These calculated values have been blurred a little, so none is exact.

[approximate r2SCAN meta-GGA] The 3D migration energy barrier Em for lanthanum hopping between interstitial positions in BAs (#216, zinc-blende, q = +3) (remark: r2SCAN's barrier changed by -0.31 eV from the smaller supercell to the larger, so it may not be converged in the cell's size; The final single points moved r2SCAN's barrier by +0.19 eV, so it depends on the k-points, or on which electronic state a run finds) is about 2.20 eV.
The approximate HSE06 hybrid DFT result for the E_mig within the (0 0 1) plane of nitrogen hopping between interstitial positions in La₂O₃ (#164, hexagonal, q = -3) is about 0.9 eV.
Entry for carbon hopping between interstitial positions in GeO₂ (#152, α-quartz, q = +4) (remark: r2SCAN's barrier changed by +0.40 eV from the smaller supercell to the larger, so it may not be converged in the cell's size; In r2SCAN a form with the displaced host atom further from the guest, or the host further rearranged, lies up to 0.3 eV below the lowest compact form): approximate r2SCAN meta-GGA 3D migration energy barrier Em = 0.94 eV.
For indium hopping between interstitial positions in Si (#227, diamond-cubic, q = +1), approximate r2SCAN meta-GGA gives the 3D migration energy barrier Em as about 1.0 eV.
For the 3D migration energy barrier Em for boron hopping between interstitial positions in ZnTe (#216, zinc-blende, q = +1), the approximate HSE06 hybrid DFT value is 1.40 eV.
Checked the approximate r2SCAN meta-GGA 3D migration energy barrier Em for As migration by the interstitial mechanism in SrTiO3 (I4/mcm, tetragonal, charge +3) (remark: At the highest saddle the closed shell isn't the lowest electronic state) and got 1.74 eV.
Within the approximate HSE06 hybrid DFT approximation, the 3D migration energy barrier Em for In migration by the vacancy mechanism in Sc2O3 (Ia-3, bixbyite, on Sc's site, paired with a vacancy of Sc, charge -3) takes the value about 2.62 eV.
The 3D migration energy barrier Em that approximate HSE06 hybrid DFT assigns to nitrogen hopping between interstitial positions in InP (#216, zinc-blende, q = +1, unpaired electrons: 2) (remark: If the spin changes on the way, to 0 unpaired electrons, the barrier in r2SCAN could be as low as 1.08 eV; If the spin changes on the way, to 0 unpaired electrons, the barrier in HSE06 could be as low as 1.18 eV) is about 1.30 eV.
If approximate HSE06 hybrid DFT is used for calcium hopping between interstitial positions in InP (#216, zinc-blende, q = +2), the resulting 3D migration energy barrier Em is 1.22 eV.
Method: approximate HSE06 hybrid DFT; property: [0 1 0] migration barrier; structure: diffusion of oxygen-site nitrogen via oxygen vacancies in Al₂O₃ (#12, θ-phase, q = -1) (remark: At the highest saddle the closed shell isn't the lowest electronic state); value: 4.51 eV.
Based on approximate HSE06 hybrid DFT, the 3D migration energy barrier Em for phosphorus hopping between interstitial positions in Al₅Y₃O₁₂ (#230, garnet, q = -1) (remark: In r2SCAN a form with the displaced host atom further from the guest, or the host further rearranged, lies up to 0.3 eV below the lowest compact form) is estimated at about 0.87 eV.
The table lists the approximate HSE06 hybrid DFT [1 0 1] migration barrier for tantalum hopping between interstitial positions in HfO₂ (#14, monoclinic, q = +2, unpaired electrons: 1) as 2.57 eV.
For Zn migration by the interstitial mechanism in HfSiO4 (I41/amd, zircon-type, charge 0), we find the approximate HSE06 hybrid DFT [0 0 1] migration barrier to be about 0.45 eV.
When Li migration by the interstitial mechanism in ZrSiO4 (I41/amd, zircon-type, charge +1) is treated with approximate HSE06 hybrid DFT, the [0 0 1] migration barrier is about 0.28 eV.
In the case of P migration by the interstitial mechanism in BN (F-43m, zinc-blende, charge +1) (remark: At the highest saddle the closed shell isn't the lowest electronic state), the 3D migration energy barrier Em from approximate r2SCAN meta-GGA is about 4.02 eV.
The predicted E_mig within the (0 0 1) plane for germanium hopping between interstitial positions in AlN (#186, wurtzite, q = +4) (remark: In r2SCAN a form with the displaced host atom further from the guest, or the host further rearranged, lies up to 0.5 eV below the lowest compact form), using approximate r2SCAN meta-GGA, is about 2.49 eV.
For the 3D migration energy barrier Em for platinum hopping between interstitial positions in Ge (#227, diamond-cubic, q = 0), the approximate HSE06 hybrid DFT value is about 0.19 eV.
